{"formula": "Re6AlYO24", "sg": "C2/m, monoclinic", "xc": "ML-r²SCAN shifted to the HSE06 gap", "direct absorption edge (α = 1 μm⁻¹) [eV]": 5.0}
{"formula": "LiSeH·H2O", "sg": "C2/m, monoclinic", "xc": "ML-r²SCAN+rVV10", "predicted min. direct gap [eV]": 3.9}
{"formula": "TaCl5", "sg": "P-1, triclinic", "xc": "ML-r²SCAN+rVV10", "predicted min. direct gap [eV]": 3.1}
{"formula": "V3Tl2Rb9Si2O31", "sg": "P-1, triclinic", "xc": "ML-r2SCAN", "dimensionless Fröhlich hole–phonon coupling constant": 19}
{"formula": "Zr4Y3As2N3O13", "sg": "C2/c, monoclinic", "xc": "ML-r²SCAN shifted to the HSE06 gap", "n(589 nm)": 2.2}
{"formula": "Mo5Ge3(0001) slab", "sg": "P63/mcm, hexagonal", "xc": "ML-r2SCAN", "isotropic surface stress f (tensile positive) [N/m]": 2.1}
{"formula": "AgAs3O9", "sg": "C2/c, monoclinic", "xc": "ML-HSE06", "refractive index (RI)": 2.0}
{"formula": "NiRh5Zn6", "sg": "Immm", "xc": "ML-r2SCAN", "net magnetic moment μ [μ_B/atom]": 0.00}
{"formula": "TiHf3Sr4O12", "sg": "Im-3m, cubic", "xc": "ML-r²SCAN+rVV10", "energy separation ΔE to the next valence band [eV]": 0.00}
{"formula": "LiPr2(SiN2)2F3", "sg": "C2/c", "case": "at 300 K", "xc": "ML-r2SCAN", "frequency ω at which the normalized cumulative κL reaches 50% [cm⁻¹]": 60}
{"formula": "Au3Pt2In3Zn4Mn2", "sg": "P21/m, monoclinic", "xc": "ML-r2SCAN", "B/G ratio": 3.6}
{"formula": "SbO2", "sg": "P-1, triclinic", "xc": "ML-r²SCAN+rVV10", "predicted band-gap deformation potential dE_g/d ln V [eV]": -2.8}
{"formula": "Ir(111) on Ta-ended Ta2AlC(0001) (211 MAX structure)", "xc": "ML-r²SCAN+rVV10", "remark": "this method failed a lab check", "contact angle [°]": 1}
{"formula": "SnSi3S8", "sg": "Immm", "xc": "ML-r²SCAN shifted to the HSE06 gap", "α_direct at λ = 589 nm [per μm]": 0}
{"formula": "AgYTeSe", "sg": "P21, monoclinic", "xc": "ML-r²SCAN+rVV10", "highest Γ-point LO phonon wavenumber [cm⁻¹]": 216}
{"formula": "SrLi2O2", "sg": "Pnma, orthorhombic", "case": "for T = 300 K", "xc": "ML-r2SCAN", "constant-volume heat capacity [MJ/(m³ K)]": 2.8}